# Machine-learning estimates for materials that may not exist (not calculations)

InBO3 (P-62c), (11-24) surface, from the bulk band edges
functional: ML-DFT-HSE06
ionization potential: 8.31 eV

GaHF4 (P-1), (001) surface, from the bulk band edges
functional: ML-DFT-HSE06
ionization potential: 11.95 eV

KNiAsO4 (R-3, No. 148), (41-50) face, from the bulk band edges
functional: ML-DFT-HSE06
ionization potential: 7.34 eV

Ca3Sc2O7 (Cmc21), (110) surface, from the bulk band edges
functional: ML-r²SCAN+U
ionization potential: 5.61 eV

LiAlH4 (Pnma), (100) surface, from the bulk band edges
functional: ML-DFT-HSE06
ionization potential: 7.55 eV

MgIn2N2 (R-3m, No. 166), (10-14) face, from the bulk band edges
functional: ML-DFT-HSE06
ionization potential: 4.35 eV

LiHg2GaS4 (I-4, No. 82), (101) face, from the bulk band edges
functional: ML-DFT-r2SCAN
ionization potential: 6.21 eV

NaAgIr2S4 (P-1, No. 2), (201) face, from the bulk band edges
functional: ML-DFT-r2SCAN
ionization potential: 4.91 eV

Y2Hf4CN6 (P2_1/c, No. 14), (001) face, from the bulk band edges
functional: ML-DFT-r2SCAN
ionization potential: 3.78 eV

MgSe (magnesium selenide) (P6_3mc, No. 186), (10-10) face, from the bulk band edges
functional: ML-DFT-HSE06
ionization potential: 6.95 eV

K2CaZnF6 (Immm, No. 71), (110) face, from the bulk band edges
functional: ML-r²SCAN+U
ionization potential: 7.25 eV

SnO2 (I41/amd), (103) surface, from the bulk band edges
functional: ML-DFT-r2SCAN
ionization potential: 8.33 eV

KIrS2 (R-3m, No. 166), (0001) face, from the bulk band edges
functional: ML-r²SCAN+rVV10
ionization potential: 1.72 eV

AsOF3 (P-1), (001) surface, from the bulk band edges
functional: ML-DFT-HSE06
ionization potential: 10.92 eV

NiMnV4O12 (C2, No. 5), (111) face, from the bulk band edges
functional: ML-DFT-HSE06
ionization potential: 8.10 eV

Sr2Zn2AsP2 (C2/m, No. 12), (001) face, from the bulk band edges
functional: ML-DFT-r2SCAN
ionization potential: 3.14 eV

C4H10BN3 (P2_1/c, No. 14), (112) face, from the bulk band edges
functional: ML-DFT-HSE06
ionization potential: 6.79 eV

BaCaZr2O6 (I4mm, No. 107), (100) face, from the bulk band edges
functional: ML-DFT-HSE06
ionization potential: 6.71 eV

Sr2Ca2As2O (I4/mmm, No. 139), (001) face, from the bulk band edges
functional: ML-DFT-r2SCAN
ionization potential: 3.10 eV

BAsH23C13N (P2_1, No. 4), (101) face, from the bulk band edges
functional: ML-DFT-HSE06
ionization potential: 5.84 eV

BaLa2CdS5 (I4/mcm), (101) surface, from the bulk band edges
functional: ML-DFT-r2SCAN
ionization potential: 5.61 eV

AuSiNS (Pccn, No. 56), (001) face, from the bulk band edges
functional: ML-DFT-HSE06
ionization potential: 5.94 eV

LiCu2PSe4 (I-42m, No. 121), (102) face, from the bulk band edges
functional: ML-r²SCAN+rVV10
ionization potential: 5.35 eV

ZnFeAl4O8 (F-43m, No. 216), (110) face, from the bulk band edges
functional: ML-DFT-HSE06
ionization potential: 5.44 eV